ML estimates

Task: estimate the ML-r2SCAN+rVV10 result for monolayer MoSSe (S side down)/PtTe.
Answer: rigid work of separation 0.34 J/m²

Task: estimate the ML-r2SCAN+rVV10 with HSE06 band edges result for the Mg (10-11)/MgMoN2 (10-12) interface (remark: this method failed a lab check).
Answer: Ec − EF at the interface 1.09 eV

Q: What does ML-DFT-HSE06 give for K2TaO3F [P-1]?
A: The high-frequency relative permittivity is 2.64.

Task: estimate the ML-r2SCAN+rVV10 result for Ba3W2O9 (01-12) with a CoAsS (010) overlayer (remark: this method failed a lab check).
Answer: ideal work of separation 0.56 J/m²

Task: estimate the ML-DFT-r2SCAN result for Co0.65Fe0.09B0.19C0.07 metallic glass (remark: a learned potential made the glass).
Answer: density ρ 8.07 g cm⁻³

Task: estimate the ML model of the study of adsorption in HSE06 (starting from r2SCAN's structures) result for a CsIn4Ga3(0001) slab [R-3m].
Answer: O adsorption energy (HSE06) 0.05 eV

Q: What does ML-r2SCAN+U and HSE06 give for Mn2SiO4 [Fd-3m]?
A: The high-frequency relative permittivity is 3.53.

Task: estimate the ML-r2SCAN+U result for KTh(SiO3)2 [C2/m].
Answer: formation energy per atom -3.20 eV per atom